crystal & theory & remark & result \\
\hline
a-Ge17Si20Sb31Se32 (at.%) & ML-r2SCAN+D3 & a learned potential made the glass & estimated gap without tail states 1.2 eV \\
amorphous Si93Sc7 oxide & ML-hybrid DFT (HSE06) & a learned potential made the glass & estimated gap with tail states 6.2 eV \\
a-(SrO)0.781(SiO2)0.177(La2O3)0.042 & ML-DFT (r2SCAN) & a learned potential made the glass & estimated gap with tail states 3.3 eV \\
a-SiO2–Sc2O3 (90.7 mol% SiO2, 9.3 mol% Sc2O3) & ML-hybrid DFT (HSE06) & a learned potential made the glass & estimated gap with tail states 5.8 eV \\
a-As24S76 (at.%) & ML-hybrid DFT (HSE06) & a learned potential made the glass & estimated gap without tail states 2.9 eV \\
a-Y0.68Si0.32O1.09N0.38 & ML-DFT (r2SCAN) & a learned potential made the glass & estimated gap with tail states 3.3 eV \\
a-Ga19Ge44Te25Se12 (at.%) & ML-hybrid DFT (HSE06) & a learned potential made the glass & estimated gap without tail states 1.6 eV \\
a-(Ta2O5)0.227(SiO2)0.429(MgO)0.344 & ML-DFT (r2SCAN) & a learned potential made the glass & estimated gap with tail states 3.9 eV \\
a-Ga23Te77 (at.%) & ML-r2SCAN+D3 & a learned potential made the glass & estimated gap without tail states 1.0 eV \\
a-Ga20Ge6Te27Se47 (at.%) & ML-r2SCAN+D3 & a learned potential made the glass & estimated gap without tail states 1.2 eV \\
a-As9Te64Se27 (at.%) & ML-r2SCAN+D3 & a learned potential made the glass & estimated gap without tail states 1.0 eV \\
a-Si0.43Y0.36Sc0.21O1.23N0.33 & ML-DFT (r2SCAN) & a learned potential made the glass & estimated gap with tail states 3.5 eV \\